an ML model of the study of adsorption in HSE06+D4 (starting from r²SCAN's structures) gives the (110) surface plane of tetragonal N11 Nd3 Si6 in P4bm an energy of adsorption of oxygen from D4-corrected HSE06 of -0.13 eV.
ML-r2SCAN predicts that the (101) surface of Te5Ga2Sb2 in Cmce has a DFT-r2SCAN adsorption energy of atomic fluorine of -0.42 eV.
ML-RPBE gives the (001) surface of AgZnAlO3 in P4/nmm a RPBE-calculated adsorption energy E_ads for CH₃ of 1.29 eV.
an ML model of the study of adsorption in HSE06+D4 (starting from r²SCAN's structures) gives the (001) surface plane of orthorhombic F4 Na2 O2 W1 in Pbcn an energy of adsorption of hydrogen from D4-corrected HSE06 of 0.91 eV.
ML-r2SCAN gives the (100) surface plane of cubic platinum cadmium antimonide (Pt₂CdSb) in Fm3̄m a DFT-r2SCAN adsorption energy of atomic fluorine of -0.07 eV.
an ML model of the study of adsorption in HSE06+D4 (starting from r²SCAN's structures) gives the (112̄2) surface plane of hexagonal Al1 B8 C2 Sc5 W2 in P6̄m2 an adsorption energy E_ads of CO calculated using HSE06 with the D4 dispersion correction of -2.78 eV.
ML-r2SCAN predicts that the (0001) surface plane of hexagonal magnesium silicide (Mg₅Si) in P6̄2m has a DFT-r2SCAN adsorption energy of atomic hydrogen of -0.24 eV.
an ML model of the study of adsorption in HSE06+D4 (starting from r²SCAN's structures) predicts that the (001) surface plane of triclinic Pd₆CuIn₂ intermetallic in P1̄ has an energy of adsorption of hydrogen from D4-corrected HSE06 of -0.60 eV.
an ML model of the study of adsorption in HSE06 (starting from r²SCAN's structures) predicts that the (101̄2) surface plane of hexagonal calcium yttrium telluride (CaYTe₂) in P6₃/mmc has a H adsorption energy (HSE06) of -0.77 eV.
ML-BEEF-vdW, on RPBE's structures predicts that the (101̄0) surface plane of hexagonal As3 C1 Zr5 in P6₃/mcm has a BEEF-vdW adsorption energy of CO of -1.67 eV.
ML-RPBE gives the (011̄8) surface plane of rhombohedral samarium thorium oxide (Sm₃ThO₄) in R3̄m a RPBE ΔE_ads(*N) of -1.61 eV.
an ML model of the study of adsorption in HSE06 (starting from r²SCAN's structures) gives the (110) surface plane of cubic palladium telluride (PdTe) in Fm3̄m a H adsorption energy (HSE06) of 0.07 eV.
an ML model of the study of adsorption in HSE06 (starting from r²SCAN's structures) predicts that the (001) surface plane of orthorhombic YPd₂ intermetallic in Fddd has a H adsorption energy (HSE06) of -0.63 eV.
ML-BEEF-vdW, on RPBE's structures predicts that the (150) surface of TiFeB3 in Cmcm has a BEEF-vdW adsorption energy of CO of -1.47 eV.
ML-BEEF-vdW, on RPBE's structures predicts that the (0001) surface plane of rhombohedral Co₁₈Ni₁₄IrRh₁₁ intermetallic in R3̄m has an E_ads(H) from BEEF-vdW of -0.39 eV.
an ML model of the study of adsorption in HSE06 (starting from r²SCAN+rVV10's structures) gives the (010) surface plane of orthorhombic NaAgIn₂ intermetallic in Cmcm a S adsorption energy (HSE06) of -0.95 eV.
ML-RPBE predicts that the (310) surface plane of tetragonal Al4 As1 Pt1 Se5 in I4/m has a RPBE ΔE_ads(*H) of -0.28 eV.
an ML model of the study of adsorption in HSE06 (starting from r²SCAN's structures) predicts that the (100) surface plane of cubic ordered Cd₀.₂₅Mg₀.₇₅Se in P4̄3m has a CO adsorption energy (HSE06) of -0.20 eV.
ML-RPBE predicts that the (001) surface plane of monoclinic B1 C1 Mn2 Y1 in Cm has a RPBE-calculated adsorption energy E_ads for OH of -2.00 eV.
ML-r2SCAN gives the (001) surface plane of monoclinic Ba₈Sr₂Au intermetallic in C2/m an adsorption energy of OH calculated with the r²SCAN functional of -2.43 eV.
ML-r2SCAN gives the (101) surface plane of tetragonal Ga4 Ge2 Zr1 in I4/mmm a DFT-r2SCAN adsorption energy of atomic chlorine of -1.21 eV.
ML-RPBE predicts that the (011) surface plane of monoclinic Ir1 S1 Si1 in P2₁ has a RPBE ΔE_ads(*H) of -0.43 eV.
an ML model of the study of adsorption in HSE06+D4 (starting from r²SCAN's structures) predicts that the (001) surface plane of tetragonal Ag2 Cd1 Ge1 Te4 in I4̄2m has an adsorption energy E_ads of CO calculated using HSE06 with the D4 dispersion correction of -0.25 eV.
an ML model of the study of adsorption in HSE06+D4 (starting from r²SCAN's structures) predicts that the (001) surface plane of orthorhombic B5 C1 Ga1 Hf2 Ni12 in Pmma has an energy of adsorption of sulfur from D4-corrected HSE06 of -2.32 eV.